Machine-learning estimates, not calculations

Formula	Space group	Case	Functional	Remark	Result
4H-silicon carbide	P6_3mc	Bi substituting for Si paired with Br substituting for Si	estimated HSE06	-	pairing energy for Fermi energy at mid-gap (positive = bound) 0.01 eV
corundum (alumina)	-	interstitial Mn paired with interstitial Ni	ML-estimated HSE06	-	pairing energy for (Mn_{i}–Ni_{i})^{-} from Mn_{i}^{-} + Ni_{i}^{0} (positive = bound) 0.98 eV
monoclinic hafnium oxide	-	interstitial Cu paired with interstitial N	estimated HSE06	-	pairing energy for (Cu_{i}–N_{i})^{0} from Cu_{i}^{+} + N_{i}^{-} (positive = bound) 0.86 eV
AlN (aluminum nitride)	-	N vacancy defect paired with interstitial Li	estimated HSE06	-	pairing energy for neutral pair from neutral constituents (positive = bound) 2.94 eV
monoclinic zirconia	P2_1/c	interstitial N (N_{i}) diffusion, q=+5	ML-estimated r2SCAN	-	migration barrier 1.51 eV
InP (indium phosphide)	-	K substituting for In paired with interstitial F	ML-predicted HSE06	shallow levels aren't counted	ε(-/+) − Ev 0.3 eV
beta-gallium oxide	-	Li substituting for Ga paired with interstitial F	ML-HSE06	-	pairing energy for (Li_{Ga}–F_{i})^{-} from Li_{Ga}^{-} + F_{i}^{0} (positive = bound) 1.43 eV